(-211)-oriented CuTeSe<sub>3</sub> surface (P-1, triclinic) by ML-RPBE -> adsorption energy of COOH by RPBE 0.24 eV
Be<sub>8</sub>BCl<sub>3</sub>F<sub>16</sub> (Pmm2, orthorhombic), Be vacancy (V<sub>Be</sub>) by ML-r²SCAN with HSE06 band edges (remark: further charges may be stable) -> transition level above valence band (0/-1) 2.11 eV
Lu(10-10) on top of AgI(110) by ML-r²SCAN+rVV10 (remark: this method failed a lab check) -> work of separation 1.81 J/m²
Ti4GaSiC2 (P-6m2), (0001) surface by ML-r2SCAN -> work function 4.69 eV
Zr<sub>2</sub>CuP (Amm2, orthorhombic) by ML-r2SCAN -> predicted band gap 0.00 eV
a-Zr<sub>0.55</sub>K<sub>0.25</sub>Si<sub>0.2</sub>O<sub>0.88</sub>N<sub>0.5</sub> by ML-r2SCAN (remark: a learned potential made the glass) -> static dielectric constant 16.7
Sc<sub>2</sub>CuP<sub>2</sub> (Cmmm, orthorhombic) by ML-r2SCAN -> predicted band gap 0.00 eV
Pd(111) in contact with TeO<sub>2</sub>(101) by ML-r²SCAN+rVV10 with HSE06 band edges -> electron barrier 1.95 eV
Pt<sub>3</sub>Sn(111) in contact with YF<sub>3</sub>(111) by ML-r²SCAN+rVV10 (remark: this method failed a lab check) -> work of separation 0.56 J/m²
Sr3LaSbSe3 (I-43m), neutral Se vacancy, Se-rich by ML-r²SCAN+rVV10 -> defect formation energy 5.09 eV
CoSr electrode on a-HfO<sub>2</sub> by ML-r2SCAN (remark: a learned potential made the glass; this method failed a lab check) -> effective work function 3.26 eV
(112)-oriented LuSc<sub>9</sub>Ir<sub>3</sub>O<sub>2</sub> surface (Cm, monoclinic) by ML-r2SCAN -> work function 3.13 eV
Mn3SnO6 (Pc) by ML-r²SCAN+U and HSE06 -> static permittivity 16.3
RaNb<sub>4</sub>O<sub>11</sub> (P6<sub>3</sub>22, hexagonal) by ML-r2SCAN -> mean electron mass 2.8 electron masses
SrGeOTe<sub>2</sub> (C2/m, monoclinic) by ML-r²SCAN+rVV10 -> bulk modulus 30.6 GPa
LiAlCdAsP (P1, triclinic) by an ML model of an optimally tuned hybrid with spin-orbit coupling -> predicted band gap 2.16 eV